Estimates, from a fitted model

Columns: ML-estimated band gap [eV]; ML-estimated Vickers hardness [GPa]; ML-estimated total thermal conductivity [W/(m K)]; ML-estimated rigidity modulus [GPa]
Gd2InAg3Se2S4 is 1.80, 1.63, 0.54, 23.2
NaTb(PS3)2 is 2.71, 2.18, 1.02, 17.1
ordered MgSn0.5Ge0.5N2 is 2.94, 10.9, 16.9, 77
In1.82Sn0.18O3 is 3.71, 8.2, 5.6, 63
Cd3O2Te is 1.06, 1.73, 1.96, 18.0
Rb7Re3Cl19 is 2.16, 1.00, 0.81, 7.9
Ca2Ta7HO14 is 1.02, 13.0, 3.20, 87
NaBe2BO3I2 is 5.99, 3.82, 2.68, 19.2